Machine-learning estimates, not calculations

Compound & Space group & Case & Functional & Result \\
\hline
carbon & Fd$\bar{3}$m & substitutional P impurity neighboring an interstitial N atom & estimated HSE06 & binding energy for neutral pair from neutral constituents (positive = bound) 3.33 eV \\
monoclinic hafnium dioxide & P2$_{1}$/c & interstitial H atom neighboring an interstitial K atom & ML-HSE06 & binding energy for Fermi energy at mid-gap (positive = bound) -0.07 eV \\
wurtzite gallium(III) nitride & P6$_{3}$mc & substitutional W impurity at the Ga site neighboring a N self-interstitial & ML-HSE06 & binding energy for W$_{Ga}^{+1}$ + N$_{i}^{0}$ ⇌ (W$_{Ga}$–N$_{i}$)$^{+1}$ (positive = bound) 1.94 eV \\
4H-SiC & P63mc & As on C's site next to vanadium (V, which isn't a vacancy) on Si's site & ML-HSE06 & binding energy for Fermi energy at the conduction band edge (positive = bound) 1.19 eV \\
HZO & Pc & substitutional Ga impurity at the Hf site neighboring a substitutional La impurity at the Hf site, ordered mixed crystal & surrogate HSE06 & binding energy for Ga$_{Hf}^{-1}$ + La$_{Hf}^{-1}$ ⇌ (Ga$_{Hf}$–La$_{Hf}$)$^{-2}$ (positive = bound) 0.13 eV \\
diamond-cubic Ge & Fd-3m & P on Ge's site next to interstitial Na & estimated HSE06 & binding energy for P$_{Ge}^{+1}$ + Na$_{i}^{+1}$ + 2 e⁻ ⇌ (P$_{Ge}$–Na$_{i}$)$^{0}$ (positive = bound) 0.09 eV \\
diamond cubic silicon & Fd$\bar{3}$m & substitutional S impurity neighboring an interstitial Ni atom & ML-predicted HSE06 & binding energy for S$_{Si}^{+2}$ + Ni$_{i}^{0}$ ⇌ (S$_{Si}$–Ni$_{i}$)$^{+2}$ (positive = bound) 0.05 eV \\
wurtzite zinc(II) oxide & P6$_{3}$mc & substitutional Mg impurity at the Zn site neighboring a substitutional Te impurity at the O site & ML-HSE06 & binding energy for Mg$_{Zn}^{0}$ + Te$_{O}^{+1}$ ⇌ (Mg$_{Zn}$–Te$_{O}$)$^{+1}$ (positive = bound) 0.05 eV \\
hexagonal boron nitride & - & substitutional Fe impurity at the B site neighboring the N vacancy & estimated HSE06 & binding energy for Fe$_{B}^{-1}$ + V$_{N}^{0}$ ⇌ (Fe$_{B}$–V$_{N}$)$^{-1}$ (positive = bound) 4.06 eV \\
bixbyite In2O3 & Ia-3 & Si on In's site next to Y on In's site & ML-estimated HSE06 & binding energy for Si$_{In}^{+1}$ + Y$_{In}^{0}$ ⇌ (Si$_{In}$–Y$_{In}$)$^{+1}$ (positive = bound) 0.19 eV \\
monoclinic gallia & - & substitutional Ca impurity at the Ga site neighboring an interstitial Cl atom & ML-predicted HSE06 & binding energy for Ca$_{Ga}^{-1}$ + Cl$_{i}^{0}$ ⇌ (Ca$_{Ga}$–Cl$_{i}$)$^{-1}$ (positive = bound) 0.48 eV \\
zinc-blende indium(III) phosphide & F$\bar{4}$3m & substitutional Ta impurity at the In site neighboring an interstitial H atom & surrogate HSE06 & binding energy for Fermi energy at the valence band edge (positive = bound) -0.53 eV \\